Task: estimate the ML-r²SCAN result for Ca₂AuCd₄Ge₃ [P4̄m2, No. 115].
Answer: visible light transmission (VLT) through a 10 nm film 22.1 %

Task: estimate the ML-r²SCAN result for Si2As [P4/nmm].
Answer: visible light transmission (VLT) through a 10 nm film 32.5 %

Q: What does ML-r²SCAN give for Zn₈Ni₁₇Ru₃ [P2₁/c, No. 14]?
A: The visible light transmission (VLT) through a 10 nm film is 20.1 %.

Task: estimate the ML-r²SCAN result for DyRhGa [Pnma].
Answer: visible light transmission (VLT) through a 10 nm film 25.6 %

Task: estimate the ML-r²SCAN result for Sc₂Rh₅CaB₂ [P4/mbm, No. 127].
Answer: visible light transmission (VLT) through a 10 nm film 28.7 %

Q: What does ML-r²SCAN give for CaCo2B4 [Immm]?
A: The visible light transmission (VLT) through a 10 nm film is 25.6 %.

Task: estimate the ML-r²SCAN result for YPd₃Cu₂ [P6₃/mmc, No. 194].
Answer: visible light transmission (VLT) through a 10 nm film 28.5 %

Task: estimate the ML-r²SCAN result for NbPt6Rh2Au2 [P21/m].
Answer: visible light transmission (VLT) through a 10 nm film 14.0 %